ML estimates for possibly hypothetical materials (not calculations).

With ML-r²SCAN, we obtain for Mg8RhZr2 [P4/mmm] a plasma frequency ωp of 3.58 eV.
With ML-r2SCAN+rVV10, we obtain for Ag(111) [Fm-3m] deposited on Cu2CdSiTe4(001) [I-42m] (remark: this method failed a lab check) an ideal work of separation (W_sep) of 0.95 J/m2.